Output of a DFT surrogate for possibly hypothetical materials.

Ga3Lu4ScH8O8 (space group No. 1) by ML-DFT (r2SCAN) => bulk modulus B_0 112 GPa
AgRuSO6 (space group No. 163) by ML-DFT (r2SCAN) (remark: without LO-TO splitting) => highest optical phonon frequency at Γ 828 1/cm